Task: estimate the ML-DFT-r2SCAN result for Na3Y2PuS6 [#12].
Answer: ε_∞ 4.9

Task: estimate the ML-DFT-r2SCAN result for MgCl2 [#58] (remark: without LO-TO splitting).
Answer: maximum zone-center phonon frequency (no LO-TO splitting) 338 cm-1

Q: What does ML-DFT-HSE06 give for Li2Tl2SiSe2O10 [#2]?
A: The predicted E_gap is 5.2 eV.

Task: estimate the ML-DFT-r2SCAN result for the (0001) face of SiN [#194].
Answer: surface formation energy 0.1 J m⁻²

Task: estimate the ML-HSE06 with spin–orbit coupling result for the Ga0.4375In0.5625As/AlSb heterojunction, pseudomorphic on InP(110) (remark: this method failed a lab check).
Answer: valence band discontinuity ΔE_v (positive if higher in the first layer) -0.5 eV

Task: estimate the ML-r²SCAN with HSE06 band edges result for cadmium-site lithium in CdSbS2Cl [#62] (remark: further charges may be stable).
Answer: ε(0/-) − E_v 0.2 eV

Q: What does ML-HSE06 with spin–orbit coupling give for Al0.125Ga0.875As0.875Sb0.125/AlAs0.625Sb0.375 on InP(001) (remark: this method failed a lab check)?
A: The valence band discontinuity ΔE_v (positive if higher in the first layer) is 0.3 eV.

Q: What does ML-DFT-r2SCAN give for the (11-26) face of Ta3V2B12 [#166]?
A: The surface formation energy is 2.5 J m⁻².

Task: estimate the ML-DFT-r2SCAN result for Mg2MoO5 [#9].
Answer: predicted E_gap 2.6 eV

Q: What does ML-DFT-r2SCAN give for LaMo5 [#65]?
A: The predicted E_gap is 0.0 eV.

Q: What does ML-DFT-HSE06 give for the (100) face of PbF2 [#19] (from the bulk band edges)?
A: The ionization potential (IP) is 7.2 eV.

Task: estimate the ML-DFT-r2SCAN result for La2MoO5 [#12].
Answer: ε(0) 22

Q: What does ML-r²SCAN with HSE06 band edges give for the CuSe2/3C-SiC(001) metal-semiconductor junction (remark: this method failed a lab check)?
A: The Φ_Bn is 0.1 eV.

Q: What does ML-DFT-r2SCAN give for the (001) face of Sr3Ti2VN6 [#59]?
A: The energy of hydrogen adsorption with the regularized-restored SCAN (r²SCAN) functional is -0.6 eV.

Q: What does ML-r²SCAN+rVV10 give for Sr4Se3S [P4/mmm]?
A: The predicted E_gap is 2.6 eV.

Q: What does ML-r²SCAN+rVV10 give for the (011) face of K2AgVS4 [#70] (from the bulk band edges)?
A: The ionization potential (IP) is 4.4 eV.

Task: estimate the ML-DFT-r2SCAN result for LiZnP3O9 [#19].
Answer: shear modulus of elasticity 43 GPa

Q: What does ML-DFT-r2SCAN give for Ni3Ru7 [#12]?
A: The K_0 is 294 GPa.

Q: What does ML-DFT-r2SCAN give for the (10-14) face of CsScO2 [#166]?
A: The surface formation energy is 0.3 J m⁻².

Task: estimate the ML-DFT-r2SCAN result for Na2RhH2F8 [#12].
Answer: conduction-band effective mass 25 m₀

Q: What does ML-DFT-HSE06 give for the (2-1-16) face of CaPbO3 [#148] (from the bulk band edges)?
A: The ionization potential (IP) is 7.2 eV.

Q: What does ML-r²SCAN+rVV10, quasi-harmonic to first order give for AlTi4Te8 [#12]?
A: The α_V/3 at 300 K (r2SCAN) is 14 ppm/°C.

Task: estimate the ML-r²SCAN+rVV10 result for BaCa2Al2P4 [#12].
Answer: valence-band hole effective mass 0.6 m₀

Task: estimate the ML-RPBE result for the (010) face of IrBiSb [#14].
Answer: ΔE_O (RPBE) 1.3 eV

Q: What does ML-r²SCAN+rVV10 give for NbN(100)/h-BN monolayer?
A: The unrelaxed separation energy per unit area is 0.5 J m⁻².

Q: What does ML-DFT-PBEsol give for Ru3ZrIn4 [Im-3m]?
A: The formation energy is -0.1 eV atom⁻¹.

Task: estimate the ML-r²SCAN+rVV10 result for Cs4Ba4Br3Cl9 [P3].
Answer: valence-band hole effective mass 9 m₀

Task: estimate the ML-r²SCAN+rVV10 result for the (0001) face of Ba3Zn3As2N2 [#194].
Answer: ionization potential (IP) 2.6 eV

Q: What does ML-DFT-r2SCAN give for the (110) face of La5Cu8Ag5Pt12 [#36]?
A: The WF is 3.9 eV.

Task: estimate the ML-r²SCAN+rVV10 with HSE06 band edges result for cadmium-site nickel in ordered Hg0.25Cd0.75Te [#215] (remark: further charges may be stable).
Answer: ε(+/0) − E_v 0.1 eV

Q: What does ML-r²SCAN and r²SCAN+rVV10 give for LiCuMgSiS4 [#4]?
A: The ε_∞ is 4.9.

Q: What does an ML model of the study of adsorption in HSE06+D4 (starting from r²SCAN's structures) give for the (001) face of HfTaGe [#129]?
A: The O adsorption energy (HSE06+D4) is -1.8 eV.